Formula	Symmetry	System	Functional	Ionisation energy [eV]
RbO<sub>3</sub>	P2<sub>1</sub>	(101) surface	ML-r2SCAN	4.73
(ClO)(PF<sub>6</sub>)	P-1	(20-1) surface	ML-r2SCAN+rVV10	9.34
Al<sub>2</sub>TeS<sub>2</sub>	P321	(0001) surface	ML-r2SCAN+rVV10	5.79
Cu<sub>2</sub>PtSnO<sub>4</sub>	C2/m	(111) surface	ML-r2SCAN	5.12
K<sub>3</sub>OsN<sub>3</sub>	Cmcm	(010) surface	ML-r2SCAN	2.38
SrNb<sub>2</sub>O<sub>6</sub>	R32	(01-15) surface	ML-r2SCAN	6.90
Cs6U5O12(AsO4)4	P-1	(021) surface	ML-r2SCAN	5.87
Tl<sub>2</sub>CaTe<sub>2</sub>	R-3m	(0001) surface	ML-r2SCAN	3.63